| compound | symmetry | case | theory | result |
|---|---|---|---|---|
| tetragonal Fe₁₅SnGe₄ | P4/mmm, No. 123 | (1 1 2) surface plane | ML-DFT-r2SCAN | work function 4.6 eV |
| orthorhombic ZrP₃ | Pmm2, No. 25 | - | ML-r²SCAN+rVV10 | predicted band gap 0.0 eV |
| monoclinic P₄H₆O₃ | P2₁/c, No. 14 | - | ML-r²SCAN+rVV10 | mean electron effective mass 1.8 m_e |
| orthorhombic Gd₂US₅ | Pnma, No. 62 | - | ML-DFT-r2SCAN | predicted band gap 0.3 eV |